At the ML-r²SCAN+rVV10 level, amorphous H41B25N19C15 at 2.335 g/cm³ (remark: a learned potential made the glass) shows an E-modulus of 268 GPa.
At the ML-DFT (r2SCAN) level, orthorhombic BaLa$_{3}$VO$_{8}$ in Cmcm, no. 63 shows a ΔH$_{f}$ of -3.4 eV per atom.
According to ML-DFT (r2SCAN), tetragonal ZrPdLu in I4mm, no. 107 has a compression modulus of 101 GPa.
According to ML-DFT (r2SCAN), tetragonal ZnIn$_{2}$Te$_{4}$ (zinc indium telluride) in I$\bar{4}$2m, no. 121 has an ion-clamped dielectric constant of 9.
At the ML-r²SCAN with HSE06 band edges level, a $\mathrm{H_{O}}$ center in monoclinic C$_{4}$H$_{14}$Na$_{2}$O$_{9}$S$_{4}$ in Pc, no. 7 (at the allowed chemical potentials that minimize its formation energy) (remark: further charges may be stable) shows a ΔH$_{f}$ (E$_{F}$ = E$_{VBM}$ + E$_{g}$/2) of 1.2 eV.
According to ML-r²SCAN+rVV10, Cs8CdSi2Bi2Cl20 in R-3m has a hole effective mass m$_{p}$* of 1.7 m₀.
At the ML-r²SCAN+rVV10 level, glassy ScBGeO$_{x}$ (Sc:B:Ge = 41:30:29) (remark: a learned potential made the glass) shows a ΔE$_{form}$ of -2.8 eV per atom.
According to ML-DFT (r2SCAN), tetragonal MgRh$_{2}$PdC in P4/mmm, no. 123 has an estimated band-gap energy of 0.0 eV.
According to ML-DFT (r2SCAN), Li2CaI4 in C2/m has a rigidity modulus of 6 GPa.
At the ML-DFT (r2SCAN) level, trigonal Zr$_{3}$Al$_{4}$Si$_{2}$Mo$_{2}$Pd$_{5}$ in P3m1, no. 156 shows a compression modulus of 159 GPa.
At the ML-DFT (r2SCAN) level, cubic Ni$_{6}$PdO$_{8}$ in Fm$\bar{3}$m, no. 225 shows an ε(0) of 11.
According to ML-r²SCAN+rVV10, the Rh(111)–1L-ZrSe$_{2}$ interface has an unrelaxed interfacial cleavage energy of 1.6 J/m².